Estimates for ideal, clean interfaces

Task: estimate the ML-r²SCAN+rVV10 result for Pnma ZrGe(110) on P63/mmc PtSn(10-10).
Answer: work of interfacial separation 2.08 J/m2

Q: What does ML-r²SCAN+rVV10 give for a nickel disilicide (111)/silica(110) [I-42d] junction (remark: this method failed a lab check: work of separation)?
A: The work of interfacial separation is 1.7 J/m2.